Formula, Symmetry, Case, Theory, Specific surface energy [J/m^2]
trigonal HfCeO4(10-13) surface, "P-3m1, No. 164", -, ML-r2SCAN+rVV10, 1.2
rhombohedral Ni3Fe2SbO8(10-14) surface, "R-3m, No. 166", -, ML-r2SCAN meta-GGA, 1.3
cubic RhTe3(100) surface, "Im-3, No. 204", -, ML-r2SCAN+rVV10, 0.5
HfZr3Sn6N2, P3m1, (11-20) surface, ML-r2SCAN meta-GGA, 0.9
AlTi2N MAX phase(10-10) surface, -, -, ML-r2SCAN meta-GGA, 1.9
tetragonal LaOTeS2(101) surface, "P4/nmm, No. 129", -, ML-r2SCAN meta-GGA, 0.4
cubic AlCrCo2(110) surface, "Fm-3m, No. 225", -, ML-r2SCAN meta-GGA, 2.5
trigonal AlAgS2(01-12) surface, "P3m1, No. 156", -, ML-r2SCAN meta-GGA, 0.4
orthorhombic CuLuGe(101) surface, "Pnma, No. 62", -, ML-r2SCAN+rVV10, 1.6
tetragonal ZnLa2BaTe4S(102) surface, "I4/mcm, No. 140", -, ML-r2SCAN meta-GGA, 0.5
monoclinic ordered SiSe0.5S1.5(112) surface, "C2, No. 5", -, ML-r2SCAN meta-GGA, 0.6
cubic Ga3Zr3C(100) surface, "Fd-3m, No. 227", -, ML-r2SCAN meta-GGA, 1.8